gallium germanium telluride (0001) on top of gadolinium titanate (100) | ML-r2SCAN+rVV10 with HSE06 band edges (remark: 4f levels left out) | valence offset (film less substrate) 2.31 eV
ZrMgAl2Ge2 (Amm2, orthorhombic) | ML-r²SCAN | formation energy -0.34 eV/atom
strontium bismuth tantalate (100) on top of magnesium sulfide (100) | ML-r2SCAN+rVV10 with HSE06 band edges | valence offset (film less substrate) -1.24 eV
Li5AlSe4(001) slab (P-42m, tetragonal) | an ML model of the study of adsorption in HSE06+D4 (starting from r2SCAN's structures) | adsorption energy of OH by HSE06+D4 1.02 eV
Tl(CrO3)Br (P-42m, tetragonal) | ML-HSE06 | predicted band gap 2.47 eV
CuFeSi2N4 (Pc, monoclinic) | ML-r2SCAN+rVV10 | shear modulus 97 GPa
CuSnTe2 (P-4m2) | ML-HSE06 | predicted band gap 0.00 eV
BeSiP2 (P-4m2, tetragonal), neutral vacancy on the phosphorus sublattice (V_P), P-rich | ML-r²SCAN | formation energy 3.75 eV
Na3B2As3 (P2_1/m, monoclinic), vacancy on the arsenic sublattice (V_As) | ML-r2SCAN+rVV10 with HSE06 band edges (remark: further charges may be stable) | transition level above valence band (+1/0) 1.08 eV
Zn2Ga2CuSn8 (Pmm2, orthorhombic) | ML-r²SCAN | plasma frequency 6.31 eV
ZrCa2 (I4/mmm) | ML-r2SCAN, quasi-harmonic to first order | mean linear thermal expansion at 300 K by r2SCAN 15.3 10⁻⁶/K
C7H6N4S (I-42d, tetragonal) | ML-r²SCAN (remark: without LO-TO splitting) | highest zone-center phonon frequency 3336 cm-1